The V_F defect in F5NiY (#15) was studied in ML-r²SCAN with HSE06 band edges (remark: further charges may be stable), where its acceptor ionization energy (0/−1) equals 5.7 eV.
Within ML-DFT (r2SCAN), AsRuTa(110) (#216) is found to have an ionization potential (IP) of 4.1 eV.
Within ML-hybrid DFT (HSE06), Cu3F8K (#12) is found to have an estimated electronic band gap of 2.6 eV.
AsInRb2Te(010) (#57) was studied in ML-r²SCAN+rVV10, where its E_surf equals 0.2 J m⁻².
As2La6Pr6S23Si4 (#15) was studied in ML-r²SCANh (remark: 4f levels left out), where its estimated electronic band gap equals 2.4 eV.
Within ML-DFT (r2SCAN), MgFeCo2C (P4/mmm) is found to have a B_0 of 150 GPa.
Within ML-DFT (r2SCAN), a VTl gate on amorphous SiO2 (remark: a learned potential made the glass; this method failed a lab check) is found to have an effective work function of 3.9 eV.
Re (0001) on top of BiOCl (001) (matlockite structure) was studied in ML-r²SCAN+rVV10 (remark: this method failed a lab check), where its reversible work per unit area to separate the interface into two free surfaces equals 0.6 J m⁻².
Within ML-r²SCAN+rVV10, AgMg (110) on top of Ti-ended Ti5Si3 (0001) (Mn5Si3 structure) (remark: this method failed a lab check) is found to have a reversible work per unit area to separate the interface into two free surfaces of 2.2 J m⁻².
La0.5Bi0.5Y0.5In0.5O3/KNbO3 on LaGa0.25Sc0.75O3(001) was studied in an ML model of a dielectric-dependent hybrid + SOC (remark: this method failed a lab check), where its conduction band offset of KNbO3 with respect to La0.5Bi0.5Y0.5In0.5O3 equals -2.0 eV.
Within ML-DFT (r2SCAN), a TlIn gate on amorphous HfSiO4 (remark: a learned potential made the glass) is found to have an unrelaxed W_ad of 0.2 J m⁻².
CdF9K3Zn2 (#164) was studied in ML-hybrid DFT (HSE06), where its estimated electronic band gap equals 5.8 eV.
Within ML-GW (G0W0 from r²SCAN), Be3Mo2O9 (P21/m) is found to have an estimated electronic band gap of 6.5 eV.
Within ML-DFT (r2SCAN), RuSi6V2 (#180) is found to have a r2SCAN plasma frequency of 1.3 eV.
C12H12Cl4N2S2Pu (#2) was studied in ML-hybrid DFT (HSE06), where its estimated electronic band gap equals 2.5 eV.
SnS2 monolayer on a Mg (10-10) electrode was studied in ML-r²SCAN+rVV10 with HSE06 band edges (remark: this method failed a lab check), where its n-type Schottky barrier height equals 0.4 eV.
Within ML-r²SCAN+rVV10, the (221) surface of SrSnSe2 (Cm) is found to have an ionization potential (IP) of 4.2 eV.
Within ML-DFT (r2SCAN), Fe13Rh3 (#71) is found to have an estimated electronic band gap of 0.0 eV.
non-crystalline Si0.78B0.22O0.436N0.97 was studied in ML-r²SCAN with HSE06's shift (remark: a learned potential made the glass; this method failed a lab check), where its estimated Tauc optical gap equals 4.7 eV.
amorphous Sc0.9Lu0.1O1.5 on monolayer WSe2 was studied in ML-r²SCAN with hybrid band edges (remark: a learned potential made the glass; this method failed a lab check), where its CBO (barrier for electrons) equals 2.1 eV.
Within ML-r²SCAN+rVV10, non-crystalline As33Si3S43Se21 (remark: a learned potential made the glass) is found to have a density ρ of 3.4 g cm⁻³.
Within ML-DFT (r2SCAN), a dilute Ru solute in Al (Fm-3m) is found to have a solution energy relative to the elemental solute of -1.8 eV.
non-crystalline Ge32As23Te36Se9 was studied in an ML model of a learned potential, where its density ρ equals 5.0 g cm⁻³.
two-layer Bi2S3 was studied in ML-r²SCAN+rVV10 (remark: this method failed a lab check), where its energy per unit area required to separate the layers equals 0.27 J m⁻².
rhombohedral RbErS2 (10-14) with a cubic NdHg (100) overlayer, lattice match 2 was studied in ML-r²SCAN+rVV10 with HSE06 band edges (remark: this method failed a lab check; 4f levels left out), where its n-type Schottky barrier height equals 0.2 eV.
BeNd2O5Sr(100) (#33) was studied in ML-DFT (r2SCAN), where its E_surf equals 1.2 J m⁻².
NbI3Cl (C2/m) was studied in ML-rev-vdW-DF2, where its heat of formation equals -0.7 eV per atom.
Within ML-r²SCAN+rVV10 with HSE06 band edges, Fm-3m Pd(100) on R-3 SbI3(0001) (remark: this method failed a lab check) is found to have an n-type Schottky barrier height of 0.8 eV.
C2GeSc4Sn (#187) was studied in ML-DFT (r2SCAN), where its free-carrier plasma frequency equals 4.7 eV.
CS4Ti5(100) (#1) was studied in ML-DFT (r2SCAN), where its E_ads of H2O (r2SCAN) equals -1.0 eV.
Within ML-DFT (r2SCAN), SiAs (R3m) is found to have an estimated electronic band gap of 0.8 eV.
Within ML-DFT (r2SCAN), K21Tl28V8Ga (R-3m) is found to have a heat of formation of -0.1 eV per atom.